These calculated values have been blurred a little, so none is exact

We ran approximate r2SCAN on Ag migration by the interstitial mechanism in HfO2 (Pca21) (polar orthorhombic, charge +1) and found that its migration barrier (along [0 0 1]) is 0.98 eV. When P(i)^-1 in GaSb (F-43m) (zinc-blende) is calculated with approximate r2SCAN (remark: The final single points moved r2SCAN's barrier by +0.25 eV, so it depends on the k-points, or on which electronic state a run finds), the migration enthalpy (in all three dimensions) is 1.03 eV. When diffusing Cu interstitials carrying total charge +1 in ZnSe (zinc-blende) is calculated with approximate r2SCAN, the migration barrier (in all three dimensions) is 0.44 eV. We ran approximate r2SCAN on Al_Ni bound to a nearest-neighbour Ni vacancy in fluorite-type NiSi2 (remark: In r2SCAN the search met a form with two or more host atoms on other elements' sites, 3.2 eV under the path's top) and found that its diffusion barrier (in all three dimensions) is 3.58 eV. We ran approximate HSE06 on diffusing Ti interstitials in the +2 charge state in ZrSiO4 (I41/amd) (zircon-type, unpaired electrons: 2) and found that its rate-limiting migration barrier (along [0 0 1]) is 0.13 eV. We ran approximate r2SCAN on N in interstitial configuration in the +3 charge state in anatase TiO2 and found that its energy barrier for diffusion (excluding formation) (in all three dimensions) is 1.37 eV. When the -1 state of Br_i in AlN (P63mc) (wurtzite) is calculated with approximate HSE06 (remark: r2SCAN's barrier changed by +0.30 eV from the smaller supercell to the larger, so it may not be converged in the cell's size), the energy barrier for diffusion (excluding formation) (within the (0 0 1) plane) is 1.03 eV. When interstitial Li diffusion in Si2N2O (Cmc21) (orthorhombic, charge +1) is calculated with approximate HSE06, the hopping barrier for long-range diffusion (along [0 0 1]) is 0.2 eV. We ran approximate r2SCAN on O in interstitial configuration in charge state 0 in InGaAs2 (ordered zinc-blende) and found that its kinetic barrier to long-range diffusion (within the (0 0 1) plane) is 1.73 eV. When P(i)^-1 in β-Si3N4 is calculated with approximate r2SCAN, the diffusion barrier (along [0 0 1]) is 0.31 eV. We ran approximate HSE06 on interstitial H carrying total charge -1 in SiC (4H) and found that its migration energy (within the (0 0 1) plane) is 2.15 eV. When S_O–V_O pair, q = +2 in Al2O3 (R-3c) (corundum) is calculated with approximate HSE06, the migration barrier (in all three dimensions) is 1.71 eV.